Machine-learning estimates, not calculations

With ML-predicted HSE06, we obtain for interstitial W (W_{i}) diffusion in Cu2O (cuprous oxide) (Pn-3m, no. 224) (cuprite, +1 charge state) a migration barrier of 1.23 eV.